Calculated results with some random noise added

Calculations on a nearest-neighbor pair of an extra, interstitial O atom and a Cl atom occupying an O site in monoclinic ZrO2 with approximate HSE06 yield a transition level above valence band (-1/-2) of 4.55 eV.

Calculations on the S_O substitutional defect in the first coordination shell of substitutional Ti on the Hf site in monoclinic HfO2 with approximate HSE06 yield a +4/+2 charge-state transition energy above the VBM of 2.05 eV.